Output of a DFT surrogate for known or invented materials.

With ML-r²SCAN, we obtain for CdNpO4 (Cmmm) a valence-band separation Ev1 − Ev2 within the VBM spin channel of 0.431 eV.
With ML-r²SCAN, we obtain for Pb2CuNa6O8 (P-1, no. 2) a valence-band separation Ev1 − Ev2 within the VBM spin channel of 0.328 eV.
With ML-r²SCAN+U, we obtain for Co2AlO4 (C2/c) a valence-band separation Ev1 − Ev2 within the VBM spin channel of 0.015 eV.
With ML-r²SCAN+rVV10, we obtain for CaPuCl3 (C2/m, no. 12) a valence-band separation Ev1 − Ev2 within the VBM spin channel of 0.032 eV.
With ML-r²SCAN+U, we obtain for UAgRb2Cl8 (R3, no. 146) a valence-band separation Ev1 − Ev2 within the VBM spin channel of 0.130 eV.
Calculations on Li2CuO2 (C2/m) with ML-r²SCAN yield a valence-band separation Ev1 − Ev2 within the VBM spin channel of 0.218 eV.
With ML-r²SCAN+rVV10, we obtain for C10H10Br4MnN2 (C2/c, no. 15) a valence-band separation Ev1 − Ev2 within the VBM spin channel of 0.005 eV.
Calculations on CoRaF6 (C2/m, no. 12) with ML-r²SCAN+U yield a valence-band separation Ev1 − Ev2 within the VBM spin channel of 0.070 eV.
With ML-r²SCAN, we obtain for CuHg2BaCl8 (P-1, no. 2) a valence-band separation Ev1 − Ev2 within the VBM spin channel of 0.130 eV.
Calculations on IrCoSrO5 (P-1, no. 2) with ML-r²SCAN+U yield a valence-band separation Ev1 − Ev2 within the VBM spin channel of 0.039 eV.
With ML-r²SCAN+U, we obtain for ReBiCaN5 (P2_1/c, no. 14) a valence-band separation Ev1 − Ev2 within the VBM spin channel of 0.003 eV.
With ML-r²SCAN, we obtain for TlSbVSe3 (P-3m1, no. 164) a valence-band separation Ev1 − Ev2 within the VBM spin channel of 0.087 eV.